Surrogate-model predictions

Crystal; Space group; Case; Functional; Remark; Result
4H-CSi; -; O_i–Cl_Si center; ML-estimated DFT-HSE06; -; association energy (neutral pair from neutral constituents, positive if bound) 2.81 eV
diamond cubic Si; Fd-3m, no. 227; Co_i–V_Si center; ML-predicted DFT-HSE06; -; association energy (V_Si^2- + Co_i^+ ⇌ (V_Si-Co_i)^-, positive if bound) 2.04 eV
α-Al2O3; R-3c; C on Al's site next to interstitial F; ML-estimated DFT-HSE06; shallow levels aren't counted; (2-/0) CTL above the VBM 5.32 eV
BN; F-43m; Hf on B's site next to Li on B's site; surrogate DFT-HSE06; -; association energy (Hf_B^+ + Li_B^2- ⇌ (Hf_B-Li_B)^-, positive if bound) 1.78 eV
2H-Se2W; -; Ni_i–V_W center; estimated DFT-HSE06; shallow levels aren't counted; (3-/2-) CTL above the VBM 1.4 eV
wurtzite OZn; P63mc, no. 186; N_O–I_O center; ML-predicted DFT-HSE06; shallow levels aren't counted; (0/+) CTL above the VBM 1.16 eV
wurtzite GaN; P63mc, no. 186; C_i–Si_Ga center; ML-DFT-HSE06; shallow levels aren't counted; (2+/3+) CTL above the VBM 0.56 eV
α-quartz GeO2; P3121, no. 152; Zn_Ge–Ta_Ge center; ML-estimated DFT-HSE06; -; association energy (Ta_Ge^+ + Zn_Ge^0 ⇌ (Ta_Ge-Zn_Ge)^+, positive if bound) 0.65 eV